1. tetragonal Ag2MoS4 (space group No. 121): ML-r2SCAN+rVV10 hole mass 0.97 m_e
2. monoclinic Be2TaN3 (space group No. 15): ML-r²SCAN hole mass 0.67 m_e
3. tetragonal NdAgOTe (space group No. 129): ML-r²SCAN hole mass 0.51 m_e
4. monoclinic NiInVH6 (space group No. 5): ML-r2SCAN+U hole mass 1.83 m_e
5. ScCo2SbO6 (space group P1): ML-r2SCAN+U hole mass 8.1 m_e
6. tetragonal Na7O2I3 (space group No. 139): ML-r²SCAN hole mass 6.9 m_e
7. rhombohedral CaSnTe2 (space group No. 166): ML-r2SCAN+rVV10 hole mass 0.33 m_e
8. trigonal Be2Hg5I6O22 (space group No. 156): ML-r2SCAN+rVV10 hole mass 5.7 m_e
9. monoclinic Ba2AsPt2AuF9 (space group No. 9): ML-r²SCAN hole mass 4.5 m_e
10. orthorhombic SnH3SI3 (space group No. 26): ML-r2SCAN+rVV10 hole mass 0.39 m_e
11. monoclinic Sr2Te3O10 (space group No. 12): ML-r²SCAN hole mass 1.82 m_e
12. Tb2PSeS2 (space group C2/m): ML-r²SCAN hole mass 0.86 m_e